Estimates for ideal, clean interfaces

I-43m Pd16S7(110) on Fd-3m C(100) | surrogate r2SCAN+rVV10 (remark: this method failed a lab check: work of separation) | work of separation W_sep 4.5 J/m2